According to ML-HSE06 with spin–orbit coupling, InAs0.9375P0.0625/In0.25Al0.75Sb on GaAs(001) (remark: this method failed a lab check) has a VBM of InAs₀.₉₃₇₅P₀.₀₆₂₅ relative to In₀.₂₅Al₀.₇₅Sb of -0.61 eV.